compound	symmetry	theory	remark	result
HAsO$_{3}$	#15	ML-HSE	-	ε$_{∞}$ 2.89
Na$_{5}$Bi(P$_{2}$O$_{7}$)$_{2}$	#2	ML-r²SCAN	without LO-TO splitting	highest Γ-point phonon frequency 1214 cm^-1